| Formula | Method | Remark | Result |
|---|---|---|---|
| SrSnO3/LaYO3 heterojunction, strained to SrHf0.5Sn0.5O3 (001) | an ML model of a dielectric-dependent hybrid + spin-orbit coupling | this method failed a lab check | valence band offset ΔE_v (positive if lower in LaYO3) -0.7 eV |
| Ba0.5Sr0.5ZrO3/SrTiO3 heterojunction, strained to PbZrO3 (001) | an ML model of a dielectric-dependent hybrid + spin-orbit coupling | this method failed a lab check | valence band offset ΔE_v (positive if lower in SrTiO3) -0.9 eV |
| YInO3/SrZr0.5Hf0.5O3 on Ba0.5Pb0.5Hf0.75Sn0.25O3(001) | an ML model of a dielectric-dependent hybrid + spin-orbit coupling | this method failed a lab check | valence band offset ΔE_v (positive if lower in SrZr0.5Hf0.5O3) 0.6 eV |
| Sr0.5Pb0.5Zr0.25Sn0.75O3/LaGaO3 heterojunction, strained to NaTa0.25Nb0.75O3 (001) | an ML model of a dielectric-dependent hybrid + spin-orbit coupling | this method failed a lab check | valence band offset ΔE_v (positive if lower in LaGaO3) 0.8 eV |
| KNb0.5Sb0.5O3/NaTa0.25Sb0.75O3 on SrSnO3(001) | an ML model of a dielectric-dependent hybrid + spin-orbit coupling | this method failed a lab check | valence band offset ΔE_v (positive if lower in NaTa0.25Sb0.75O3) 0.1 eV |
| β-Al1.5In0.5O3/β-Al0.5In0.25Ga1.25O3 heterojunction, strained to β-AlGaO3 (010) | an ML model of a dielectric-dependent hybrid + spin-orbit coupling | this method failed a lab check | valence band offset ΔE_v (positive if lower in β-Al0.5In0.25Ga1.25O3) -0.3 eV |
| β-In0.5Ga1.5O3/β-AlGaO3 heterojunction, strained to β-Ga2O3 (001) | an ML model of a dielectric-dependent hybrid + spin-orbit coupling | this method failed a lab check | valence band offset ΔE_v (positive if lower in β-AlGaO3) 0.2 eV |
| Sr0.5Pb0.5Zr0.75Ti0.25O3/LaSc0.75Y0.25O3 heterojunction, strained to LaGaO3 (001) | an ML model of a dielectric-dependent hybrid + spin-orbit coupling | this method failed a lab check | valence band offset ΔE_v (positive if lower in LaSc0.75Y0.25O3) 0.9 eV |
| PbTi0.25Ge0.75O3/KTaO3 heterojunction, strained to NaNbO3 (001) | an ML model of a dielectric-dependent hybrid + spin-orbit coupling | this method failed a lab check | valence band offset ΔE_v (positive if lower in KTaO3) 1.1 eV |
| β-In0.25Ga1.75O3/β-Al1.5In0.5O3 heterojunction, strained to β-Al0.5In0.25Ga1.25O3 (001) | an ML model of a dielectric-dependent hybrid + spin-orbit coupling | this method failed a lab check | valence band offset ΔE_v (positive if lower in β-Al1.5In0.5O3) 0.3 eV |
| β-In0.5Ga1.5O3/β-Al0.25In0.25Ga1.5O3 on β-Al0.75In0.5Ga0.75O3(001) | an ML model of a dielectric-dependent hybrid + spin-orbit coupling | this method failed a lab check | valence band offset ΔE_v (positive if lower in β-Al0.25In0.25Ga1.5O3) 0.0 eV |
| LaAlO3/SrZr0.75Hf0.25O3 heterojunction, strained to Ba0.5Pb0.5HfO3 (001) | an ML model of a dielectric-dependent hybrid + spin-orbit coupling | this method failed a lab check | valence band offset ΔE_v (positive if lower in SrZr0.75Hf0.25O3) 0.6 eV |
| β-AlIn0.25Ga0.75O3/β-Al1.5In0.25Ga0.25O3 heterojunction, strained to β-Al1.25In0.5Ga0.25O3 (001) | an ML model of a dielectric-dependent hybrid + spin-orbit coupling | this method failed a lab check | valence band offset ΔE_v (positive if lower in β-Al1.5In0.25Ga0.25O3) 0.2 eV |
| β-Al1.5Ga0.5O3/β-AlIn0.5Ga0.5O3 heterojunction, strained to β-Ga2O3 (−201) | an ML model of a dielectric-dependent hybrid + spin-orbit coupling | this method failed a lab check | valence band offset ΔE_v (positive if lower in β-AlIn0.5Ga0.5O3) -0.6 eV |
| NaNbO3/KTa0.5Nb0.5O3 heterojunction, strained to SrTiO3 (001) | an ML model of a dielectric-dependent hybrid + spin-orbit coupling | this method failed a lab check | valence band offset ΔE_v (positive if lower in KTa0.5Nb0.5O3) 0.0 eV |
| SrZr0.75Ti0.25O3/PbHfO3 on LaInO3(001) | an ML model of a dielectric-dependent hybrid + spin-orbit coupling | this method failed a lab check | valence band offset ΔE_v (positive if lower in PbHfO3) -1.0 eV |
| β-Al0.75In0.5Ga0.75O3/β-Al1.5Ga0.5O3 on β-Ga2O3(010) | an ML model of a dielectric-dependent hybrid + spin-orbit coupling | this method failed a lab check | valence band offset ΔE_v (positive if lower in β-Al1.5Ga0.5O3) 0.2 eV |
| LaGa0.25Sc0.75O3/BaZrO3 heterojunction, strained to PrScO3 (001) | an ML model of a dielectric-dependent hybrid + spin-orbit coupling | this method failed a lab check | valence band offset ΔE_v (positive if lower in BaZrO3) 0.4 eV |
| Ca0.5Pb0.5ZrO3/LaScO3 heterojunction, strained to SrTiO3 (001) | an ML model of a dielectric-dependent hybrid + spin-orbit coupling | this method failed a lab check | valence band offset ΔE_v (positive if lower in LaScO3) 1.1 eV |
| Ca0.5Pb0.5GeO3/Ba0.5Sr0.5TiO3 heterojunction, strained to KNbO3 (001) | an ML model of a dielectric-dependent hybrid + spin-orbit coupling | this method failed a lab check | valence band offset ΔE_v (positive if lower in Ba0.5Sr0.5TiO3) 0.6 eV |
| AgNbO3/CaSn0.25Ti0.75O3 on CaHfO3(001) | an ML model of a dielectric-dependent hybrid + spin-orbit coupling | this method failed a lab check | valence band offset ΔE_v (positive if lower in CaSn0.25Ti0.75O3) 1.0 eV |
| PbSn0.5Ti0.5O3/PbTi0.25Ge0.75O3 heterojunction, strained to BaTiO3 (001) | an ML model of a dielectric-dependent hybrid + spin-orbit coupling | this method failed a lab check | valence band offset ΔE_v (positive if lower in PbTi0.25Ge0.75O3) -0.1 eV |
| LaInO3/Sr0.5Pb0.5HfO3 heterojunction, strained to LaAl0.5Y0.5O3 (001) | an ML model of a dielectric-dependent hybrid + spin-orbit coupling | this method failed a lab check | valence band offset ΔE_v (positive if lower in Sr0.5Pb0.5HfO3) -0.5 eV |
| β-Ga2O3/β-AlIn0.25Ga0.75O3 heterojunction, strained to β-In0.25Ga1.75O3 (010) | an ML model of a dielectric-dependent hybrid + spin-orbit coupling | this method failed a lab check | valence band offset ΔE_v (positive if lower in β-AlIn0.25Ga0.75O3) 0.1 eV |